| Compound | Symmetry | Theory | Remark | top zone-centre optical mode [cm-1] |
|---|---|---|---|---|
| SrZn₂In₂N₄ | Cm, No. 8 | ML-DFT-r2SCAN | without LO-TO splitting | 631 |
| SrTlInO4 | I4/m | ML-r²SCANh | without LO-TO splitting | 596 |
| Ca₃La₂N₄ | P3₁, No. 144 | ML-DFT-r2SCAN | without LO-TO splitting | 541 |
| CaNaF₆ | P1̄, No. 2 | ML-DFT-r2SCAN | without LO-TO splitting | 599 |
| Ta₇Sn₄Mo | C2/m, No. 12 | ML-DFT-r2SCAN | without LO-TO splitting | 257 |
| Ba₃Sc₈Tl₄O₂₁ | Ama2, No. 40 | ML-DFT-r2SCAN | without LO-TO splitting | 679 |
| CaMg₃O₄ | Cmmm, No. 65 | ML-r²SCANh | without LO-TO splitting | 610 |
| CsLiMg₂O₃ | Ama2, No. 40 | ML-DFT-r2SCAN | without LO-TO splitting | 655 |
| SrGaPaO₅ | C2/c, No. 15 | ML-r²SCAN+U | without LO-TO splitting | 789 |
| Sn₂YAlSe₅ | Cmc2₁, No. 36 | ML-DFT-r2SCAN | without LO-TO splitting | 394 |
| RbCoI₃ | Pnma, No. 62 | ML-r²SCAN+U+rVV10 | without LO-TO splitting | 189 |
| Hg4SbO3F7 | P42/nmc | ML-DFT-r2SCAN | without LO-TO splitting | 692 |
| Sn₅Te₄ | P3₁21, No. 152 | ML-DFT-r2SCAN | without LO-TO splitting | 138 |
| Sr₃PbSeS₃ | P4/mmm, No. 123 | ML-r²SCAN+rVV10 | without LO-TO splitting | 216 |
| M'-europium orthotantalate | - | ML-DFT-r2SCAN | without LO-TO splitting | 803 |
| Y₃In₂MoN₇ | I4/mmm, No. 139 | ML-r²SCANh | without LO-TO splitting | 837 |
| SrHg₂Se₂Te | Cmc2₁, No. 36 | ML-DFT-r2SCAN | without LO-TO splitting | 194 |
| Cs₂Yb₂Te₃O₆ | P6̄2m, No. 189 | ML-DFT-r2SCAN | without LO-TO splitting | 742 |
| Np₂PO₁₀ | P1̄, No. 2 | ML-r²SCAN+rVV10 | without LO-TO splitting | 1136 |
| MnAlGaCl₈ | P2₁2₁2, No. 18 | ML-r²SCAN+U+rVV10 | without LO-TO splitting | 509 |
| NaAlGe₂ | Pca2₁, No. 29 | ML-r²SCANh | without LO-TO splitting | 352 |
| La₄VO₇ | P3̄m1, No. 164 | ML-r²SCAN+rVV10 | without LO-TO splitting | 536 |
| Li3AlN2 | Ia-3 | ML-DFT-r2SCAN | without LO-TO splitting | 783 |
| La₂HfMn₂V₄Sn₃ | P3̄m1, No. 164 | ML-DFT-r2SCAN | without LO-TO splitting | 251 |
| Gd2OS2 | P21/c | ML-DFT-r2SCAN | without LO-TO splitting | 494 |
| MgZnO2 | P3121 | ML-DFT-r2SCAN | without LO-TO splitting | 635 |
| CuPt2S4 | P-42m | ML-r²SCAN+rVV10 | without LO-TO splitting | 393 |
| RbKV₂O₆ | C2/c, No. 15 | ML-r²SCANh | without LO-TO splitting | 1004 |
| SrMnP2O7 | P-1 | ML-r²SCAN+U | without LO-TO splitting | 1190 |
| La₄MgCu₂NiO₁₀ | P1̄, No. 2 | ML-r²SCAN+U | without LO-TO splitting | 647 |
| ZnBr2 | I41/acd | ML-r²SCAN+rVV10 | without LO-TO splitting | 246 |
| Sr₂NiUO₆ | Fm3̄m, No. 225 | ML-r²SCAN+U | without LO-TO splitting | 784 |